Surrogate-model predictions (not simulated directly):

Calculations on Y<sub>2</sub>InAs<sub>2</sub> (space group P2/c) with ML-r²SCAN yield an ε<sub>1</sub> at 633 nm of 8. Calculations on TbRhSi<sub>2</sub> (space group Pnma) with ML-r²SCAN yield a bulk/shear modulus ratio of 1.7. Calculations on AlNbO<sub>3</sub> (space group P-1) with ML-r2SCAN + spin-orbit coupling yield an energy separation of the spin-split conduction bands of 0 meV. Calculations on V2RuGa3 (space group P63/mmc) with ML-r²SCAN yield a plasma frequency along the direction where it is lowest of 1.9 eV.